| Compound | Space group | Method | Formation energy [eV per atom] |
|---|---|---|---|
| Pb3Bi2Te2S4 | R-3m, #166 | ML-r²SCAN+rVV10 | -0.51 |
| bismuth vanadium oxide (Bi2V4O13) | Cmc2_1, #36 | ML-r²SCAN+rVV10 | -2.20 |
| aluminum germanide (AlGe4) | Pmm2, #25 | ML-r2SCAN meta-GGA | 0.05 |
| Zr6Zn5Ga intermetallic | Immm, #71 | ML-r2SCAN meta-GGA | -0.35 |
| ordered GeTe0.2S1.8 | P-4, #81 | ML-r2SCAN meta-GGA | -0.33 |
| SrCaAu2 | Amm2 | ML-r2SCAN meta-GGA | -0.81 |
| scandium protactinium cobalt carbide (Sc3Pa2CoC6) | C2/m, #12 | ML-r2SCAN meta-GGA | -0.50 |
| GaFe5Co2Ir8 intermetallic | Im-3m, #229 | ML-r2SCAN meta-GGA | -0.17 |
| Zr7B3 | Cmcm | ML-r2SCAN meta-GGA | -0.39 |
| Mn6Mo2Se8S11 | Pc, #7 | ML-r²SCAN+rVV10 | -0.69 |
| lanthanum indium chromium oxide (LaInCrO6) | P-31c, #163 | ML-r2SCAN meta-GGA | -2.28 |
| ScNi2B2C | I4/mmm, #139 | ML-r2SCAN meta-GGA | -0.51 |
| scandium tungsten nitride (ScWN3) | R3m, #160 | ML-r2SCAN meta-GGA | -1.05 |
| Ba2In(OH)S3 | R-3m | ML-HSE06+D3 | -1.71 |
| Ba19Sr4In2Ir intermetallic | Immm, #71 | ML-r2SCAN meta-GGA | -0.10 |
| CaIn2Te4 | I-42m | ML-r²SCAN+rVV10 | -0.76 |